Estimates, from a fitted model

For each compound: ML-estimated highest phonon frequency [wavenumbers]; ML-estimated thermal conductivity [W/(m K)]
Y0.93Dy0.07MnO3 670 2.89
Lu6Co12SO30 830 4.08
AgAl(MoO4)2 990 1.45
O15Te2Ti3V2 970 1.57
Ga2Si4MnN4H16Cl4 2300 1.79
Rb2Ca(PbO3)2 [R-3m] 600 1.84
K2SnAs2 250 1.27
Mg0.8Fe0.2SiO3 [Pnma, #62] 1100 4.26
BaHgAsO4 820 1.43
Yb4Ge2S3O7 670 3.26
F7K3Ru 570 1.41
K3PO4 1000 1.57
K2B2Pd 1200 7.7
FSb 330 7.0
Ba2AgSb3 150 1.19
Fe4Co3V6O24 [P-1, #2] 910 3.00
LaBe2H7 1900 4.29
GaSb0.15As0.85 270 11.7
KSrAlO3 790 2.16
NaNi1.13Mn0.87O4 680 4.29
TlSe2 [I-42d, #122] 240 0.63
HgH 1000 9.6
Fe2Te2H6SeO13 2100 1.78
GdGa3(AlO3)4 810 4.67
SrRhGe2 250 14.1
NiSiO3 1000 7.1
W0.69Sb0.31 240 12.3
Sm7TlS6BrCl9 330 0.75
TiGeO4 860 4.97
SrLi2MgP2O8 1100 2.49
NaCBrO 1800 1.72
AsInWO7 1100 3.38